Estimates, from a fitted model

Columns: ML-estimated band gap [eV]; ML-estimated Debye θ [K]; ML-estimated melting point [kelvin]; ML-estimated relative permittivity; ML-estimated formation enthalpy per atom [eV/atom]
Co<sub>0.55</sub>Ni<sub>0.45</sub>TiO<sub>3</sub>, 2.3 560 1800 19.4 -2.49
CuCsTb<sub>2</sub>Se<sub>4</sub>, 1.6 210 1500 13.1 -1.72
PbAl6Te10, 1.7 180 1100 13.5 -0.61
ZrSi<sub>0.04</sub>Ge<sub>0.96</sub>Te<sub>4</sub>, 0.53 180 1200 25.7 -0.62
Te<sub>0.4</sub>PbSe<sub>0.6</sub> (space group No. 225), 0.25 170 1200 325 -0.44
V<sub>4</sub>MnRb<sub>2</sub>O<sub>12</sub>, 1.6 320 1200 10.4 -2.40
WScN<sub>3</sub>, 1.7 410 2000 22.4 -1.01
RbMgSb0.9Ru0.1, 0.65 200 1100 12.3 -0.59